Machine-learning estimates, not calculations

ML-predicted hybrid DFT (HSE06) gives a vacancy of Hf next to interstitial K in monoclinic HfO2 in P21/c a complex binding energy ((V$_{Hf}$-K$_{i}$) (q = 0) from V$_{Hf}$ (q = -1) + K$_{i}$ (q = +1), energy released on pairing) of 2.49 eV.